Rough figures, taken from calculations and perturbed at random

Task: estimate the approximate HSE06 result for Pd hopping between interstitial positions in silicon [Fd$\bar{3}$m] (diamond-cubic, net charge 0).
Answer: migration barrier (in all three dimensions) 0.21 eV

Q: What does approximate HSE06 give for a substitutional Be impurity at the Ga site complexed with a substitutional Mg impurity at the Ga site in wurtzite gallium(III) nitride?
A: The binding energy (positive if they attract) (Be_Ga(-1) + Mg_Ga(-1) → Be_Ga–Mg_Ga(-2)) is -0.31 eV.

Q: What does approximate HSE06 give for a substitutional C impurity at the N site complexed with a substitutional C impurity at the N site in β-silicon nitride [P6$_{3}$/m]?
A: The binding energy (positive if they attract) (between neutral defects) is 2.71 eV.

Q: What does approximate HSE06 give for a substitutional Ga impurity at the Al site complexed with a substitutional Zr impurity at the Al site in alpha-aluminum oxide [R$\bar{3}$c] (remark: some electrons of Ga_Al–Zr_Al(-2) may be the host's own)?
A: The transition level above valence band (-1/-2) is 7.68 eV.